{"compound": "Fm-3m LiCl(100) on P63/mmc InGaO3(10-12)", "method": "ML-r²SCAN+rVV10 with HSE06 band edges", "VBO (LiCl − InGaO₃) [eV]": 0.6}
{"compound": "(SiO₂)₀.₅₀₃(TiO₂)₀.₃₈(Y₂O₃)₀.₀₆₇(Al₂O₃)₀.₀₅ glass", "method": "ML-DFT-r2SCAN", "remark": "a learned potential made the glass", "formation energy [eV per atom]": -3.1}
{"compound": "HoCrTeO₆", "space_group": "P3̄1c, trigonal", "method": "ML-DFT-r2SCAN", "remark": "without LO-TO splitting", "highest optical phonon frequency at Γ [cm⁻¹]": 746}
{"compound": "bcc W", "system": "(110) surface", "method": "ML-DFT-r2SCAN", "energy of oxygen adsorption with the regularized-restored SCAN (r²SCAN) functional [eV]": -1.8}